Surrogate-model predictions

rhombohedral SrNiF$_{6}$ (10-10) with a tetragonal ZnSnAs$_{2}$ (110) overlayer by ML-r2SCAN+rVV10 => work of separation 1.06 J/m²
P42/n Hf3Ge(100) on Pna21 CdP2(100) by ML-r2SCAN+rVV10 (remark: this method failed a lab check: work of separation) => work of separation 2.33 J/m²
rhombohedral Ca$_{2}$AsI (0001) with a TaN (10-11) (P-6m2) overlayer by ML-r2SCAN+rVV10 (remark: this method failed a lab check: work of separation) => work of separation 0.55 J/m²
Ru(0001) on TaN-ended TaN(10−11) (tungsten carbide structure) by ML-r2SCAN+rVV10 (remark: this method has passed no lab check, and failed one on pairs that react) => work of separation 4.13 J/m²
hexagonal MoC (10-10) with a tetragonal Pd$_{4}$Se (001) overlayer by ML-r2SCAN+rVV10 => work of separation 3.67 J/m²
Fm-3m Pb(111) on P42/nmc Nb4O5(101) by ML-r2SCAN+rVV10 => work of separation 1.27 J/m²
Fm-3m Fe3Si(110) on P6/mmm ThIr5(10-10) by ML-r2SCAN+rVV10 => work of separation 4.36 J/m²
orthorhombic RuAl$_{2}$ (111) with a cubic Rb$_{2}$O (100) overlayer by ML-r2SCAN+rVV10 => work of separation 1.03 J/m²
P6/mmm AlB2(0001) on Pm-3m VIr3(111) by ML-r2SCAN+rVV10 => work of separation 4.87 J/m²
TiO$_{2}$ (112) (I4$_{1}$/amd) with a trigonal SrMg$_{2}$As$_{2}$ (0001) overlayer by ML-r2SCAN+rVV10 => work of separation 0.77 J/m²
P63/mmc GaS(0001) on P21/m TiS3(10-1) by ML-r2SCAN+rVV10 => work of separation 0.29 J/m²
orthorhombic Bi$_{2}$TeO$_{6}$ (010) with a tetragonal Ag$_{2}$ZnSnS$_{4}$ (001) overlayer by ML-r2SCAN+rVV10 => work of separation 0.65 J/m²
Pnma PbBr2(001) on R-3m RbLuSe2(11-20) by ML-r2SCAN+rVV10 => work of separation 0.7 J/m²
Al (001)/YSi (111) by ML-r2SCAN+rVV10 (remark: this method has passed no lab check, and failed one on pairs that react) => work of separation 1.89 J/m²
CuPd (110)/rutile-type SiO$_{2}$ (110) by ML-r2SCAN+rVV10 (remark: this method failed a lab check: a work of adhesion's change between two substrates) => work of separation 0.81 J/m²
Im-3m W(110) on R3c ZnSnO3(11-20) by ML-r2SCAN+rVV10 (remark: this method failed a lab check: work of separation) => work of separation 3.39 J/m²